Machine-learning estimates, not calculations

hexagonal La2O3 in P-3m1, B on La's site next to interstitial H
functional: ML-predicted HSE06
remark: shallow levels aren't counted
transition level above valence band (-1/-3): 4.82 eV

monoclinic HfZrO4 in No. 7, Al-W pair (Al_Hf–W_Hf), ordered alloy structure
functional: ML-HSE06
remark: shallow levels aren't counted
transition level above valence band (-2/-4): 5.08 eV

wurtzite BeO in P63mc, Ag on Be's site next to B on Be's site
functional: surrogate HSE06
remark: shallow levels aren't counted
transition level above valence band (+2/+1): 0.28 eV

β-Si3N4 in P63/m, Ta on Si's site next to Ti on Si's site
functional: estimated HSE06
remark: shallow levels aren't counted
transition level above valence band (-1/-2): 5.02 eV

monoclinic InGaZnO4 in No. 10, Be-F pair (Be_In–F_O), ordered alloy structure
functional: estimated HSE06
remark: shallow levels aren't counted
transition level above valence band (+2/+1): 0.07 eV

4H-SiC, defect pair of substitutional Sc on the C site and substitutional vanadium on the Si site
functional: surrogate HSE06
remark: shallow levels aren't counted
transition level above valence band (+1/0): 1.13 eV

quartz (SiO2) in No. 154, Mg-vacancy pair (Mg_Si–V_Si)
functional: estimated HSE06
remark: shallow levels aren't counted
transition level above valence band (-1/-2): 3.7 eV

monoclinic Ga2O3, Mo-Sn pair (Mo_Ga–Sn_Ga)
functional: ML-HSE06
remark: shallow levels aren't counted
transition level above valence band (+2/+1): 2.8 eV

rutile SnO2, Ge-P pair (Ge_Sn–P_O)
functional: ML-HSE06
remark: shallow levels aren't counted
transition level above valence band (+5/+3): 1.07 eV

monoclinic HfO2 in P21/c, I on O's site next to P on O's site
functional: estimated HSE06
remark: shallow levels aren't counted
transition level above valence band (0/-2): 5.2 eV

alpha-GaN, C-Y pair (C_N–Y_Ga)
functional: ML-predicted HSE06
remark: shallow levels aren't counted
transition level above valence band (+5/+3): 0.03 eV

ceria (CeO2) in Fm-3m, Y on Ce's site next to interstitial Cl
functional: ML-HSE06
remark: shallow levels aren't counted
transition level above valence band (+2/+1): 0.7 eV

α-Al2O3, Sn-Cu pair (Sn_Al–Cu_i)
functional: ML-HSE06
remark: shallow levels aren't counted
transition level above valence band (+3/+2): 2.14 eV

monoclinic ZrO2, As-O pair (As_Zr–O_i)
functional: estimated HSE06
remark: shallow levels aren't counted
transition level above valence band (+2/+1): 0.92 eV

anatase TiO2 in I41/amd, Nb on Ti's site next to Sr on Ti's site
functional: ML-estimated HSE06
remark: shallow levels aren't counted
transition level above valence band (+1/-1): 1.29 eV

zinc-blende SiGe, Ba-P pair (Ba_Ge–P_Si), ordered alloy structure
functional: ML-HSE06
remark: shallow levels aren't counted
transition level above valence band (+1/0): 0.52 eV

zircon-type HfSiO4, Mg-H pair (Mg_Si–H_i)
functional: ML-estimated HSE06
remark: shallow levels aren't counted
transition level above valence band (+2/+1): 0.36 eV

sinoite (Si2N2O), In-Zn pair (In_Si–Zn_Si)
functional: ML-HSE06
remark: shallow levels aren't counted
transition level above valence band (0/-1): 1.06 eV

Cu2O in Pn-3m, Cd on Cu's site next to interstitial Li
functional: ML-HSE06
remark: shallow levels aren't counted
transition level above valence band (+2/+1): 0.97 eV

cubic diamond (C), K-N pair (K_i–N_i)
functional: ML-estimated HSE06
remark: shallow levels aren't counted
transition level above valence band (+1/0): 1.83 eV

BN in F-43m, Ca on B's site next to interstitial Mn
functional: ML-HSE06
remark: shallow levels aren't counted
transition level above valence band (0/-1): 4.96 eV

wurtzite AlN in No. 186, Mn-N pair (Mn_Al–N_i)
functional: estimated HSE06
remark: shallow levels aren't counted
transition level above valence band (-2/-4): 5.47 eV

2H-WSe2, Cl-Fe pair (Cl_Se–Fe_i)
functional: estimated HSE06
remark: shallow levels aren't counted
transition level above valence band (+1/0): 1.28 eV

zircon (ZrSiO4), Hf-Y pair (Hf_Si–Y_Si)
functional: ML-predicted HSE06
remark: shallow levels aren't counted
transition level above valence band (+2/+1): 0.1 eV

GaSb-I, Cl-Mo pair (Cl_Sb–Mo_Ga)
functional: surrogate HSE06
remark: shallow levels aren't counted
transition level above valence band (0/-1): 0.67 eV

MgO in Fm-3m, Ag on Mg's site next to Li on Mg's site
functional: ML-estimated HSE06
remark: shallow levels aren't counted
transition level above valence band (-1/-2): 2.83 eV

cubic BAs in F-43m, Cu on B's site next to a vacancy of B
functional: ML-HSE06
remark: shallow levels aren't counted
transition level above valence band (-2/-3): 1.69 eV

cubic InP in No. 216, B-Ga pair (B_In–Ga_P)
functional: estimated HSE06
remark: shallow levels aren't counted
transition level above valence band (+4/+2): 0.09 eV

tetragonal SnO, N-N pair (N_O–N_O)
functional: estimated HSE06
remark: shallow levels aren't counted
transition level above valence band (0/-1): 0.35 eV

tetragonal SrTiO3 in I4/mcm, Si on Ti's site next to Zr on Sr's site
functional: estimated HSE06
remark: shallow levels aren't counted
transition level above valence band (+2/+1): 3.3 eV

molybdenite (MoS2) in No. 194, Ca-Ga pair (Ca_Mo–Ga_Mo)
functional: ML-estimated HSE06
remark: shallow levels aren't counted
transition level above valence band (-2/-3): 1.13 eV

diamond-cubic Ge in Fd-3m, C on Ge's site next to interstitial vanadium (V, which isn't a vacancy)
functional: ML-predicted HSE06
remark: shallow levels aren't counted
transition level above valence band (+1/0): 0.49 eV